{"compound": "strontium cobalt copper nitride (Sr9Co3CuN4)", "space_group": "No. 3", "method": "ML-r²SCAN", "formation energy [eV/atom]": -0.43}
{"compound": "Si (001)/Re2P interface, with interfacial O", "method": "ML-r²SCAN", "interface energy [J/m²]": 0.49}
{"compound": "Au (111)/rutile-type GeO2 (100) interface", "method": "ML-r2SCAN+rVV10 with HSE06 band edges", "electron barrier [eV]": -0.11}
{"compound": "Sb (0001)/VSi2 (11−21) interface", "method": "ML-r2SCAN+rVV10", "remark": "this method failed a lab check", "work of separation [J/m²]": 1.03}
{"compound": "Ge2MoN4", "space_group": "No. 160", "method": "ML-r²SCAN", "electronic permittivity": 8.4}
{"compound": "β-(AlxGa1−x)2O3 (x = 0.375)/β-Al0.75In0.5Ga0.75O3 heterojunction on β-Al0.75Ga1.25O3(001)", "method": "an ML model of a dielectric-dependent hybrid + spin-orbit coupling", "remark": "this method failed a lab check", "hole barrier from the first layer into the second [eV]": -0.27}
{"compound": "NiTcSb2O6", "space_group": "No. 15", "method": "ML-r2SCAN+U", "shear modulus [GPa]": 49}
{"compound": "manganese hafnium nitride (MnHf3N4)", "space_group": "No. 221", "system": "(100) surface", "method": "ML-r²SCAN", "adsorption energy of H by r2SCAN [eV]": -0.52}
{"compound": "Ti3C2Cl2/GaSe monolayer contact", "method": "ML-r2SCAN+rVV10", "unrelaxed work of separation [J/m²]": 0.23}
{"compound": "Sr3Li3H12C7N9", "space_group": "Pnma", "method": "ML-r²SCAN", "electronic permittivity": 2.76}
{"compound": "InxGa1−xP (x = 0.3125)/AlxGa1−xP (x = 0.9375) heterojunction on GaAs(001)", "method": "ML-HSE06 + spin-orbit coupling", "remark": "this method failed a lab check", "electron barrier from the first layer into the second [eV]": -0.52}
{"compound": "film of Ti3InN (100) on CuBr (100)", "method": "ML-r2SCAN+rVV10", "remark": "this method failed a lab check", "work of separation [J/m²]": 1.94}
{"compound": "YScO3/LaAlxSc1−xO3 (x = 0.25) heterojunction on Ba0.5Ca0.5TiO3(001)", "method": "an ML model of a dielectric-dependent hybrid + spin-orbit coupling", "remark": "this method failed a lab check", "hole barrier from the first layer into the second [eV]": -0.06}
{"compound": "bilayer AgI(H2O)2", "method": "ML-r2SCAN+rVV10", "remark": "this method failed a lab check", "work of separation [J/m²]": 0.415}
{"compound": "amorphous SiO2/HfO2 interface with 10.9×10¹⁴ cations per cm² (50% Sr, 50% V) added as an oxide layer", "method": "ML-r²SCAN", "remark": "a learned potential made the glass; this method failed a lab check; the HfO2 is largely crystalline", "threshold shift [V]": -0.622}
{"compound": "intermetallic Ca3ZnGa2", "space_group": "No. 189", "method": "ML-r²SCAN", "plasma frequency [eV]": 3.69}